amorphous Nb53Si24Co23 oxynitride with 23% N / ML-r2SCAN with HSE06's shift (remark: a learned potential made the glass; this method failed a lab check) / predicted Tauc gap 3.5 eV
orthorhombic PrSr<sub>5</sub>B<sub>2</sub> (space group Immm) / ML-r²SCAN / resistivity at 300 K 54 μΩ cm
a-Zr<sub>0.65</sub>Si<sub>0.18</sub>Pb<sub>0.17</sub>O<sub>x</sub> / ML-r2SCAN+rVV10 (remark: a learned potential made the glass) / density 5.5 g/cm³
SrCuSeF (space group P4/nmm), Mg on Cu's site / ML-HSE (remark: further charges may be stable) / transition level above valence band (0/-1) 2.5 eV
cubic Ir (100) contact on YbSi<sub>3</sub>As<sub>4</sub> (101) (I-42m) / ML-r2SCAN+rVV10 with HSE06 band edges (remark: this method failed a lab check) / electron barrier 0.6 eV
triclinic AcGe<sub>6</sub>SbSe<sub>12</sub> (space group P-1) / ML-r2SCANh / static dielectric constant 14
TiN (001) on an YF<sub>3</sub> (111) (β-YF3 structure) substrate / ML-r2SCAN+rVV10 (remark: this method failed a lab check) / work of separation 0.9 J/m²
orthorhombic Zr<sub>2</sub>PtN (space group Cmcm) / ML-r²SCAN / plasma frequency 3.9 eV
YAuBaGa (space group F-43m) / ML-r²SCAN / plasma frequency 4.5 eV
ZrOs2 on AlSb(110) / ML-r²SCAN / interface energy 0.7 J/m²
La3SbSe6 (space group Cmc21), La migration by the vacancy mechanism, charge: 2, path: the easiest / ML-HSE06 on a learned potential's paths / migration barrier 1.2 eV
PtAs2 (space group Pa-3), interstitial H, in the growth that favours it most / ML-r2SCAN with HSE06 band edges (remark: further charges may be stable) / formation energy with Fermi level in mid gap 1.9 eV
orthorhombic ThSnTe<sub>3</sub> (space group Pnma), point defect P<sub>i</sub> / an ML model of the study of a defect (r2SCAN+rVV10, against HSE06's band edges) (remark: further charges may be stable) / defect's formation energy in mid-gap, under the growth that favours it 1.5 eV
PbHfO<sub>3</sub>/BaTiO<sub>3</sub> heterojunction (substrate: PbTiO<sub>3</sub>(001)) / an ML model of a dielectric-dependent hybrid + spin-orbit coupling (remark: this method failed a lab check) / hole barrier from the first layer into the second 0.6 eV
Au3Cd on amorphous Al2O3 / ML-r²SCAN (remark: a learned potential made the glass; this method failed a lab check) / effective work function 4.5 eV
Sr2NiNbO6 (space group C2/m), (101) surface / ML-r2SCAN+rVV10 / surface energy 1.4 J/m2
hexagonal BeAs<sub>2</sub>(11-20) slab (space group P6) / ML-r²SCAN / adsorption energy of C by r2SCAN 3.8 eV
orthorhombic HgGeTe (space group Imm2) / ML-HSE / predicted band gap 0.0 eV
TlSc4Se3 (space group P63/mmc), neutral Tl vacancy, Tl-rich / ML-r²SCAN / formation energy 1.6 eV
orthorhombic AgGeNS (space group Pca2<sub>1</sub>) / ML-HSE / predicted band gap 2.0 eV
rhombohedral Ti<sub>8</sub>C<sub>5</sub> (0001) contact on cubic Dy<sub>2</sub>O<sub>3</sub> (110) / ML-r2SCAN+rVV10 with HSE06 band edges (remark: this method failed a lab check; 4f levels left out) / electron barrier 1.0 eV
Cs3Ba5Y8Zn4GaO24 (space group I4/m) / ML-r2SCAN and HSE06 / static dielectric constant 19
cubic Mn(3 1 0) slab (space group Im-3m) / ML-r²SCAN / work function 3.8 eV
orthorhombic Zn<sub>5</sub>Ga<sub>5</sub>Si<sub>2</sub>Ge<sub>3</sub>Pd<sub>2</sub>Pt<sub>3</sub> (space group Pmmm) / ML-r²SCAN / plasma frequency 5.0 eV
Ti2Rh3Sn2 (space group R3m) / ML-r²SCAN / predicted band gap 0.0 eV
NaTa0.75Nb0.25O3/CaSnO3 on KNb0.25Sb0.75O3(001) / an ML model of a dielectric-dependent hybrid + spin-orbit coupling (remark: this method failed a lab check) / electron barrier from the first layer into the second 0.5 eV
cubic PaTa<sub>3</sub>O<sub>10</sub> (space group Fd-3m), point defect V<sub>Ta</sub> / ML-r2SCAN+rVV10 with HSE06 band edges (remark: further charges may be stable) / transition level above valence band (0/-1) 1.5 eV
KTmP4O12 (space group P21/c) / ML-HSE (remark: 4f levels left out) / predicted band gap 7.7 eV
monoclinic Si<sub>3</sub>PdSe<sub>4</sub>S (space group Cm) / ML-r2SCAN+rVV10 / electron effective mass 0.6 m_e
ScPd/ZnS (110) Schottky contact / ML-r2SCAN with HSE06 band edges (remark: this method failed a lab check) / electron barrier 1.0 eV
hexagonal Sr<sub>2</sub>PtMgSb<sub>2</sub> (space group P6/mmm) / ML-r²SCAN / plasma energy in r2SCAN 1.4 eV
rhombohedral KAsO<sub>3</sub> (space group R3c), temperature: 300 / ML-r²SCAN / mean lattice thermal conductivity with one isotope of each element at 300 K by the Boltzmann equation in r2SCAN 2.0 W/(m K)